ML-r²SCAN+rVV10 gives a neutral iodine-site vacancy (VI) in tetragonal OsInI$_4$ (space group I-4) (I-rich) a formation energy E$_f$ of 1.7 eV.
ML-r²SCAN+U predicts that orthorhombic Pt$_2$SnO$_6$ (space group Pbcn) has an E$_{form}$ of -1.1 eV per atom.
ML-r²SCAN+rVV10 with HSE06 band edges predicts that Cu$_3$Au(111) in contact with LaScO$_3$(100) (orthorhombic perovskite structure) has an electron Schottky barrier of 2.6 eV.
ML-HSE gives orthorhombic YZnInTe$_3$ (space group Cmcm) an estimated bandgap of 1.4 eV.
ML-r²SCAN predicts that a neutral hafnium-site vacancy (VHf) in hexagonal Hf$_5$Pb$_4$ (space group P6$_3$/mcm) (Hf-rich) has a formation energy E$_f$ of 0.8 eV.
ML-r²SCAN gives amorphous Co71B15Si9Ti5 (remark: a learned potential made the glass) a ρ of 7.8 g cm⁻³.
ML-r²SCAN+U gives monoclinic Mg$_3$MnO$_2$(PO$_3$)$_2$ (space group Pc) an estimated bandgap of 3.7 eV.
ML-r²SCAN+rVV10 with HSE06 band edges predicts that Pm-3m VRh3(100) on F-43m CdTe(110) (remark: this method failed a lab check) has an electron Schottky barrier of 0.0 eV.
ML-r²SCAN predicts that tetragonal Zr$_5$N$_4$ (space group I4/m) has a mean linear CTE at 300 K of 6 10⁻⁶/K.
ML-r²SCAN predicts that monoclinic ordered TaAl$_{2.5}$Ga$_{1.5}$O$_8$ (space group Cm) (at 300 K) has a κ$_L$ (isotopically pure) of 7 W m-1 K-1.
ML-r²SCAN+rVV10 predicts that a-B:H (84 at.% B and 16 at.% H, mass density 1.372 g cm⁻³) (remark: a learned potential made the glass) has a ΔE$_{form}$ of 0.2 eV per atom.
ML-r²SCAN gives trigonal RbSc(SO$_4$)$_2$ (space group P-3m1) (remark: without LO-TO splitting) a top zone-centre optical mode of 1296 cm⁻¹.